A Cr dopant on a Sc site in F6 Rh1 Sc1 (R-3) was studied in ML-r²SCAN with HSE06 band edges (remark: further charges may be stable), where its (0/-) charge transition level above the VBM equals 4.08 eV. Within ML-r²SCAN+D3, a-Ga7Se47Si7Te39 (remark: a learned potential made the glass) is found to have a ΔE_f of -0.12 eV per atom. Within ML-DFT (r2SCAN), magnesium selenite (MgSeO3) (P21/c) is found to have a predicted band gap E_g of 4.96 eV. Interstitial Fe in MgMoO4 (P2/c) was studied in an ML model of the study of a defect (r²SCAN, against HSE06's band edges) (remark: further charges may be stable), where its formation energy of the defect with the Fermi level at mid-gap, under growth conditions that favour it equals -0.82 eV. Within ML-DFT (r2SCAN), Ag at infinite dilution in hafnium (Hf) (P63/mmc) is found to have an enthalpy of solution from the pure element of 0.45 eV. Within ML-r²SCANh, ordered Sr0.5Ca0.5O (P4/mmm) is found to have an electronic dielectric constant of 3.40. Within ML-r²SCAN+rVV10 with HSE06 band edges, orthorhombic RbO(011) on top of orthorhombic YF3(010) is found to have a VBO (RbO − YF3) of 6.95 eV. The (130) surface of La2Ni (C2221) was studied in ML-DFT (r2SCAN), where its work function equals 2.71 eV. Within ML-r²SCAN with HSE06's shift, a-Si0.92Ca0.08OxNy (N/(N+O) = 0.42) (remark: a learned potential made the glass; this method failed a lab check) is found to have a predicted optical band gap (Tauc) of 5.25 eV. Within ML-r²SCAN with HSE06 band edges, a Si antisite on the Zn site in ordered ZnGe0.5Si0.5As2 (I-4) (under the most favorable growth conditions for the defect) (remark: further charges may be stable) is found to have an energy of defect formation with the Fermi level at the gap centre of 1.52 eV. holmium pentaphosphide (HoP5) (P21/m) was studied in ML-r²SCAN+rVV10 (remark: without LO-TO splitting), where its highest Γ-point phonon frequency equals 514 cm⁻¹. PtSb2S5 (P-3m1) was studied in ML-r²SCAN+rVV10, where its shear modulus equals 21.2 GPa. The (311) surface of GaAgAu (Cmmm) was studied in ML-DFT (r2SCAN), where its work function equals 4.49 eV. Within ML-HSE06+SOC, In0.125Al0.875N/GaN on Al0.25Ga0.75N(10−10) (remark: this method failed a lab check) is found to have a CBO (GaN − In0.125Al0.875N) of -0.50 eV. Within ML-hybrid DFT (HSE06), Li1 N4 Y1 Zr2 (R-3m) is found to have a predicted band gap E_g of 1.98 eV. A neutral Te monovacancy in Ag1 Te2 Tl1 (I-43m) (under tellurium-rich conditions) was studied in ML-r²SCAN+rVV10, where its E_form equals 1.20 eV.